Estimates, from a fitted model

Columns: ML-estimated fundamental band gap [eV]; ML-estimated Debye θ [kelvins]; ML-estimated thermal conductivity [W/(m K)]
GeAs2H5CCl3 3.12 180 1.3
BaMn1.9S0.1As2 0.82 260 2.0
CuBiSe0.74S0.26O 0.84 250 0.79
Ge0.3Si0.7Se2 2.27 200 1.9
Ta2BaAs2O11 (R-3m, rhombohedral) 3.85 350 2.6
CsSrCO3F 6.36 290 1.2
La2NaO6Re (P21/c, monoclinic) 0.70 370 2.0
BaTiS2.95O0.05 0.32 290 0.40